Output of a DFT surrogate for possibly hypothetical materials (not calculations):

Ir6SnAs (iridium tin arsenide) (P4/mmm, #123) | ML-r²SCAN | ρλ along the worst axis 19 ×10⁻¹⁶ Ω m²
Cs2CdBaS2F2 (P4mm, #99) | ML-r²SCAN | maximum shear piezoelectric coefficient d 7 pC/N
BaPd3Sb (Pmm2) | ML-r²SCAN | reflectance at 650 nm 49 %
MgGeN2 (I41/amd, #141), at T = 300 K | ML-r²SCAN | phonon frequency at which cumulative κ_lat reaches 50% of the total 80 cm^-1
Rb3CaMg2F9 (rubidium calcium magnesium fluoride) (P-3m1, #164) | ML-r²SCAN with spin–orbit coupling | VB spin splitting 0.0 meV
Pd2Ca3Sb2As4 (P-3m1, #164) | ML-r²SCAN | volume per atom 24 Å3/atom
Si3Ag6Hg3Te8S4 (C2) | ML-r²SCAN+rVV10 | Debye-averaged speed of sound 1.6 km s⁻¹
EuHBr (P4/nmm, #129) | ML-r²SCAN | constant-volume specific heat capacity at 298 K 0.24 J/(g K)
Mn-Co-Zn compound MnCo6Zn (P4/mmm, #123) | ML-r²SCAN | longitudinal sound velocity v_L 5.6 km s⁻¹
Pt18Sn4VTi2Zr (R3m, #160) | ML-r²SCAN | ΔE_f with SOC -0.6 eV/atom
La16InSnPd4 (C2/m) | ML-r²SCAN | resistivity × MFP along the best axis 26 ×10⁻¹⁶ Ω m²
Ra3S2Se (Immm) | ML-r²SCAN | r²SCAN energy gap without spin-orbit interaction 2.7 eV